All results below come from a machine-learned surrogate that estimates what the named method would give; none is a calculation or measurement. Some random noise has been added.

With exchange and correlation described by estimated HSE06, the pair binding energy for neutral pair from neutral constituents (positive if bound) for a pair made of hafnium at an interstitial site and platinum at an interstitial site ($\mathrm{Hf_{i}}$–$\mathrm{Pt_{i}}$) in α-quartz germania is 1.2 eV.
In the estimated r2SCAN+rVV10 description of Nb(110) bonded to polar orthorhombic hafnia-structured ZrO2(100) with aluminum impurities at 7.8e14 cm⁻² in between (remark: this method failed a lab check: a work of adhesion's change between two substrates), the relaxed separation work is about 1.89 J m⁻².
Going by estimated HSE06, the pair binding energy for neutral pair from neutral constituents (positive means attraction) for Bi_{In}-Al_{i} in CuAu-I ordered As2GaIn (chemically ordered alloy) should be 0.3 eV.
Estimated HSE06 | interstitial Al next to interstitial Zr in diamond-cubic Ge (Fd-3m) | binding energy Eb (positive = bound) for neutral pair from neutral constituents | about 1.7 eV
We report the estimated r²SCAN segregation energy (final minus initial energy as the dopant leaves the semiconductor interior for the best interface site) for a single sulfur atom replacing Ge at the GdSi2 (ThSi2 type)/Ge(111) interface (remark: an idealized interface) as -2.99 eV.
The estimated r²SCAN value of the relaxed work of separation for Cd(0001) deposited over 9.2 oxygen atoms per square nanometre on B-ended AlB2(0001) (remark: not checked against measurements) is 0.42 J m⁻².
Within the estimated r2SCAN+rVV10 approximation, the relaxed separation work for the interface between Pt(111) and β-gallia-structured Ga2O3(100) containing 0.62 ML of chlorine (remark: this method failed a lab check: a work of adhesion's change between two substrates) takes the value 0.5 J m⁻².
